{"compound": "Ba2LiCa3Au2", "space_group": "C2/m, monoclinic", "method": "ML-DFT-r2SCAN", "estimated band gap [eV]": 0.0}
{"compound": "Sr6La6Zn9Si14Pd9", "space_group": "P-3m1, trigonal", "method": "ML-DFT-r2SCAN", "estimated band gap [eV]": 0.0}
{"compound": "Rb2TmInS4", "space_group": "R-3m, rhombohedral", "method": "ML-DFT-r2SCAN", "remark": "4f levels left out", "estimated band gap [eV]": 2.4}
{"compound": "K3SrCaY3Mn4O16", "space_group": "Cm, monoclinic", "method": "ML-DFT-r2SCAN", "estimated band gap [eV]": 0.8}
{"compound": "Ba8P3", "space_group": "P-1, triclinic", "method": "ML-DFT-r2SCAN", "estimated band gap [eV]": 0.0}
{"compound": "LiMnZn6", "space_group": "P4/mmm", "method": "ML-DFT-r2SCAN", "estimated band gap [eV]": 0.0}
{"compound": "KY3Te4", "space_group": "I4/mmm, tetragonal", "method": "ML-r2SCAN+rVV10", "estimated band gap [eV]": 0.0}
{"compound": "Cs2MgCd2Te4", "space_group": "Pnma", "method": "ML-DFT-r2SCAN", "estimated band gap [eV]": 2.2}